Estimates, from a fitted model

ML-estimated static dielectric constant:
SmTiTaS6 = 45.2
LiYSe4O10 = 12.4
cubic TiCaSe3 (space group Pm-3m) = 58
HoSrAsO = 19.0
Li2BaV4O12 (space group P4/nbm) = 9.6
Sc1.95Fe0.05Si2O7 = 8.9
MoCa3O6 = 18.4
K2Cd3Sc16O28 = 15.4
Ca2.44Ba1.56NdB3O10 = 11.8
Lu5SbH2O10 = 15.1
CuSm2S4 = 17.3
CoRb2O2 = 8.1
Cs0.99Sn0.2Ti0.8O2 = 16.5
SrZr2O5 = 20.7
SrPCBrO = 8.2
cubic FeSc2O4 (space group Fd-3m) = 14.1
cubic Ba1.96Ca0.04FeNbMo0.02O6.06 (space group Fm-3m) = 44.3
Sr5NbGe2S2N5 = 16.0
RbCSO = 6.0
Ti4Cu3BaO12 = 119
Pt4Co3CuO12 = 10.9
Cd2ZnSi2O7 = 9.2
rhombohedral Ge3TeO6 (space group R3) = 9.5
SnAsO(NO4) = 9.9
O12PrSr3Ta3 = 30.1
ZrMgP2O8 = 8.7
FeTe2O5I = 11.7
K4H10As4TeO20 = 6.6
Na1.5PrAg1.5B2O6 = 11.5
ZrBr4 = 6.0
BPrCoO4 = 14.1
LuV0.95Cr0.05O4 = 10.6